# A fitted model's guesses for materials that may not exist

Crystal & Space group & Theory & Result \\
\hline
UNiS$_4$ & Cmmm & ML-r²SCANh & saturation magnetization 0.008 T \\
Ga$_3$BeP$_4$ & P6$_3$mc & ML-r²SCAN+rVV10 and r²SCAN & hydrostatic piezoelectric strain coefficient (magnitude) 0.21 pC/N \\
Ca8Ga2Sn & C2/m & ML-r2SCAN meta-GGA & ε$_2$ at 633 nm 17.1 \\
BaTe$_2$O$_3$ & P4$_1$2$_1$2 & ML-r2SCAN meta-GGA & C$_{12}$ 27 GPa \\
Al$_5$OsZr$_6$ & Cmc2$_1$ & ML-r2SCAN meta-GGA & ε$_2$ at 633 nm 23.3 \\
IrPtF$_6$ & P$\bar{1}$ & ML-r²SCAN+U & ΔE to next CB (same spin) 0.86 eV \\
Rh$_3$Zn$_2$Y$_3$Sr$_3$O$_{14}$ & P$\bar{1}$ & ML-r²SCAN shifted to the HSE06 gap & threshold energy for direct absorption of 1 per micrometer 3.02 eV \\
Al$_3$Sc(111) bonded to Mo$_2$C(110) & - & ML-r²SCAN+rVV10 & equilibrium interface separation d$_{eq}$ 1.77 angstrom \\